ML-r2SCAN+rVV10 with HSE06 band edges gives the Fm-3m Fe3Si(111)/I4_1/a BaWO4(001) contact (remark: this method failed a lab check) a Schottky barrier Φn of 1.3 eV. ML-r2SCAN+rVV10 with HSE06 band edges predicts that the Fm-3m Pt(111)/C2/c Bi2Se3O10(110) contact (remark: this method failed a lab check) has a Schottky barrier Φn of 2.0 eV. ML-r2SCAN+rVV10 with HSE06 band edges gives the P4/mmm MnPd(001)/Pnma BaBr2(001) contact (remark: this method failed a lab check) a Schottky barrier Φn of 1.8 eV. ML-r2SCAN+rVV10 with HSE06 band edges predicts that Fm-3m Au(100) on I4/mmm BaO2(001) (remark: this method failed a lab check) has a Schottky barrier Φn of 2.5 eV. ML-r2SCAN+rVV10 with HSE06 band edges gives Pm-3n Mo3Ga(111) on R-3m RbDyS2(10-14) (remark: this method failed a lab check; 4f levels left out) a Schottky barrier Φn of 0.6 eV. ML-r2SCAN+rVV10 with HSE06 band edges predicts that the Fm-3m Cu(110)/Pnma YScO3(100) contact (remark: this method failed a lab check) has a Schottky barrier Φn of 2.7 eV. ML-r2SCAN+rVV10 with HSE06 band edges predicts that the Pm-3m TbMg(100)/Fm-3m Rb2O(100) contact, coincidence cell 2 (remark: this method failed a lab check; 4f levels left out) has a Schottky barrier Φn of 1.9 eV. ML-r2SCAN+rVV10 with HSE06 band edges predicts that the P6_3/mmc Tl(0001)/P2_1/c HfO2(10-1) contact (remark: this method failed a lab check) has a Schottky barrier Φn of 1.9 eV. ML-r2SCAN+rVV10 with HSE06 band edges gives the Pm-3m YPt3(100)/Pn-3m SiC2N4(100) contact (remark: this method failed a lab check) a Schottky barrier Φn of 3.1 eV. ML-r2SCAN+rVV10 with HSE06 band edges gives the P-6m2 WN(10-10)/C2/m BaBiO3(111) contact (remark: this method failed a lab check) a Schottky barrier Φn of -0.3 eV. ML-r2SCAN+rVV10 with HSE06 band edges predicts that the Im-3m V(100)/P6_3mc AlN(10-10) contact, coincidence cell 2 (remark: this method failed a lab check) has a Schottky barrier Φn of 2.3 eV. ML-r2SCAN+rVV10 with HSE06 band edges predicts that the Cmcm VB(001)/P-4m2 Si3Ge(110) [diamond structure (100)] contact (remark: this method failed a lab check) has a Schottky barrier Φn of 0.4 eV. ML-r2SCAN+rVV10 with HSE06 band edges gives the Pm-3m MgPd(100)/Pmc2_1 AlGaN2(100) [wurtzite (11-20)] contact (remark: this method failed a lab check) a Schottky barrier Φn of 2.1 eV. ML-r2SCAN+rVV10 with HSE06 band edges gives Pnma NiSi(011) on R-3 ZnPtF6(12-32) (remark: this method failed a lab check) a Schottky barrier Φn of 1.1 eV. ML-r2SCAN+rVV10 with HSE06 band edges gives the Fm-3m Ag(111)/Pnma Sb2Se3(100) contact (remark: this method failed a lab check) a Schottky barrier Φn of 0.2 eV. ML-r2SCAN+rVV10 with HSE06 band edges gives the Im-3m Nb(100)/Pnma GeSe(100) contact (remark: this method failed a lab check) a Schottky barrier Φn of 0.4 eV.